Predictions of a model fitted to DFT.

SO2 (P41212), (100) surface, from the bulk band edges / ML-DFT-HSE06 / ionization potential: 8.5 eV
tetragonal Al3CuPN5 (P-42_1m) / ML-DFT-r2SCAN / estimated band gap: 1.8 eV
rhombohedral AgBaAsS3 (R-3c) / ML-DFT-HSE06 / estimated band gap: 2.7 eV
interface between Zn0.6Ho0.4O1.2 and 1L MoS2 / ML-r²SCAN with hybrid band edges (remark: a learned potential made the glass; this method failed a lab check; 4f levels left out) / electron barrier: 1.7 eV